| Crystal | Symmetry | Theory | Result |
|---|---|---|---|
| RhAlF4 | I4/mcm | ML-r2SCAN meta-GGA | effective mass of a hole (m*_h) 7 m_e |
| U3Mn6Pt3Pb12O38 | P-1 | ML-r2SCAN+U | effective mass of a hole (m*_h) 4 m_e |
| K2SiSe3 | P-1 | ML-r2SCAN+rVV10 | effective mass of a hole (m*_h) 2.8 m_e |
| NaLiMg2As2O8 | P1 | ML-r2SCAN meta-GGA | effective mass of a hole (m*_h) 9 m_e |
| Si4Sb3As4PS24 | R-3c | ML-r2SCAN+rVV10 | effective mass of a hole (m*_h) 3 m_e |
| Ba5Zn4SnAs4P2O10 | P-1 | ML-r2SCAN meta-GGA | effective mass of a hole (m*_h) 0.9 m_e |
| RbSr2Ta3O10 | P21/c | ML-r2SCAN meta-GGA | effective mass of a hole (m*_h) 4 m_e |
| Zn2SiGeP4 | I-4 | ML-r2SCAN meta-GGA | effective mass of a hole (m*_h) 0.4 m_e |
| B2S7Cl6 | P-1 | ML-r2SCAN+rVV10 | effective mass of a hole (m*_h) 6 m_e |
| Sn(SH)F | C2/m | ML-r2SCAN+rVV10 | effective mass of a hole (m*_h) 0.8 m_e |
| Al4Cd5Fe2Se4S9 | P1 | ML-r2SCAN+rVV10 | effective mass of a hole (m*_h) 13 m_e |
| MgNb2O4 | P-3m1 | ML-r2SCAN+rVV10 | effective mass of a hole (m*_h) 1.0 m_e |
| CuAg2SbTe2S18 | Imm2 | ML-r2SCAN+rVV10 | effective mass of a hole (m*_h) 2.3 m_e |
| In2PoS2 | I41md | ML-r2SCAN+rVV10 | effective mass of a hole (m*_h) 1.9 m_e |
| SrYTiN3 | C2/c | ML-r2SCAN meta-GGA | effective mass of a hole (m*_h) 0.9 m_e |
| Cs2CrSe2 | Ibam | ML-r2SCAN+rVV10 | effective mass of a hole (m*_h) 9 m_e |
| Ca2RuTeO6 | P-1 | ML-r2SCAN+U | effective mass of a hole (m*_h) 4 m_e |
| AgGaSe2 | I-42d | ML-HSE06 with spin-orbit coupling where it matters, averaged at 300 K, over all directions | avg. m_h* at the HSE06 level 0.6 m_e |
| SrZr2Ti9Mn4O29 | P-1 | ML-r2SCAN meta-GGA | effective mass of a hole (m*_h) 14 m_e |
| TlPb2CrBr8 | P-1 | ML-r2SCAN+U+rVV10 | effective mass of a hole (m*_h) 1.7 m_e |
| CsUV2O7 | R-3m | ML-r2SCAN meta-GGA | effective mass of a hole (m*_h) 5 m_e |
| KHC4O4Cl2 | P1 | ML-r2SCAN meta-GGA | effective mass of a hole (m*_h) 6 m_e |
| RbLiCeF6 | P-31c | ML-r2SCAN meta-GGA | effective mass of a hole (m*_h) 23 m_e |
| C19H16BrNO | R-3m | ML-r2SCAN+rVV10 | effective mass of a hole (m*_h) 8 m_e |
| Na4Be(NH2)6 | Fdd2 | ML-r2SCAN meta-GGA | effective mass of a hole (m*_h) 7 m_e |
| AcMgGeBr | P-1 | ML-r2SCAN+rVV10 | effective mass of a hole (m*_h) 1.4 m_e |
| Ta(NH3)3F5 | P21/c | ML-r2SCAN+rVV10 | effective mass of a hole (m*_h) 10 m_e |
| Sr13U3Bi2SeO18 | R-3c | ML-r2SCAN+rVV10 | effective mass of a hole (m*_h) 2.7 m_e |
| RbSbOBr4 | Pc | ML-r2SCAN+U+rVV10 | effective mass of a hole (m*_h) 3.0 m_e |
| Rb2VCl4 | I4/mmm | ML-r2SCAN+U+rVV10 | effective mass of a hole (m*_h) 16 m_e |
| CdTeI | C2/m | ML-r2SCAN+rVV10 | effective mass of a hole (m*_h) 0.7 m_e |
| Sn2TeS | P2 | ML-r2SCAN+rVV10 | effective mass of a hole (m*_h) 0.30 m_e |